## AgCuZnSnTe4 in No. 82, substitutional molybdenum impurity at the copper site, under the most favorable growth conditions for the defect
ML-r2SCAN+rVV10 with HSE06 band edges results
remark: further charges may be stable
energy of defect formation with the Fermi level at the gap centre: 2.7 eV

## BaSe3 in No. 113, substitutional chlorine impurity at the selenium site, under the most favorable growth conditions for the defect
ML-r2SCAN+rVV10 with HSE06 band edges results
remark: further charges may be stable
energy of defect formation with the Fermi level at the gap centre: 1.1 eV

## BaTm2O4 in Pnma, interstitial B
an ML model of the study of a defect (r2SCAN, against HSE06's band edges) results
remark: further charges may be stable
mid-gap defect formation energy in the most favourable chemical-potential limit: 0.4 eV

## LaHSe in No. 194, hydrogen vacancy, under the most favorable growth conditions for the defect
ML-r2SCAN+rVV10 with HSE06 band edges results
remark: further charges may be stable
energy of defect formation with the Fermi level at the gap centre: -0.3 eV